To the reader: each result here is what a machine-learned model estimates the named functional would give, not a calculation or measurement. Some random noise has been added.

Entry for S on a host lattice site and Br at a site normally held by Ge in adjacent positions in the germanium lattice: ML-estimated HSE06 binding energy (cost of moving the two defects far apart, all species neutral) = 2.4 eV.
Modelling a defect pair in silicon with a substitutional Zn atom next to Al on the Si sublattice with ML-estimated HSE06, one finds that the binding energy (drop in energy from two distant neutral defects to one neutral pair) is 0.9 eV.
At the ML-estimated HSE06 level, the sequential binding energy (energy with which the preformed neutral cluster holds one further neutral interstitial) for the complex formed when the Zr interstitial joins the vacancy-dopant cluster P3V in Ge (Fd-3m) is 3.1 eV.
The ML-estimated HSE06 prediction for the total cluster binding energy of a vacancy with two S and two Al on neighbouring lattice sites in Ge (Fd-3m) (remark: all defects neutral) is about 4.85 eV.
Note that the ML-estimated HSE06 binding energy (neutral pair relative to its separate neutral parts, positive if bound) for the 1NN complex of substitutional C on the Ge site with one N atom in an interstitial position in germanium is 1.4 eV.
Density functional theory with ML-estimated HSE06 puts the binding energy (cost of moving the two defects far apart, all species neutral) for an interstitial Fe atom and substitutional Re on the Si site side by side in SiGe, ordered as zinc blende (the real alloy is random) at 2.2 eV.
Our ML-estimated HSE06 estimate of the interstitial trapping energy for the defect in germanium made by adding an extra Mn atom between lattice sites to the dopant-decorated vacancy C4V (remark: all defects neutral) is 2.9 eV.
The ML-estimated HSE06 functional places the vacancy-dopant cluster binding energy (amount by which the neutral cluster lies below all its isolated neutral parts) for the Sb2V cluster in germanium at about 3.0 eV.
ML-estimated HSE06 puts the sequential binding energy (energy with which the preformed neutral cluster holds one further neutral interstitial) for the complex formed when an interstitial Zr atom joins a vacancy with four C on neighbouring lattice sites in germanium at 6.0 eV.
The ML-estimated HSE06 prediction for the neutral-interstitial binding energy of a single vanadium interstitial trapped by a vacancy with two In on neighbouring lattice sites in silicon is 2.2 eV.
The table lists the ML-estimated HSE06 attachment energy (one extra neutral interstitial joining a neutral cluster, positive if bound) for germanium containing a single Li interstitial attached to a complex of one vacancy and four In on adjoining lattice sites as 0.8 eV.
For substitutional Br on the Si site and Ag at an interstitial site on neighbouring sites in silicon, ML-estimated HSE06 gives the defect-pair binding energy (all species neutral, positive for attraction) as 1.7 eV.
For a single Hf interstitial next to Al on the Ge sublattice in SiGe, ordered as zinc blende (the real alloy is random), ML-estimated HSE06 gives the pairing energy (isolated neutral defects minus neutral pair, positive if bound) as 1.9 eV.
Turning to Fe at an interstitial site and one Ca atom in place of a host Ge atom on neighbouring sites in Ge (remark: all defects neutral), the ML-estimated HSE06 defect-defect binding energy amounts to 2.2 eV.
ML-estimated HSE06 predicts the pair binding energy (neutral charge states, negative if unbound) for Re at a site normally held by Ge and a single P atom replacing Ge in adjacent positions in the Ge (Fd-3m) lattice to be about 1.99 eV.
The ML-estimated HSE06 functional places the defect binding energy (pair and separate parts all uncharged, positive means bound) for the first-neighbour pair formed by one Mo atom in an interstitial position and substitutional Na on the Si site in silicon at about 2.82 eV.
Density functional theory with ML-estimated HSE06 puts the cumulative binding energy for the Be2SbV cluster in Ge (Fd-3m) (remark: all defects neutral) at 3.1 eV.
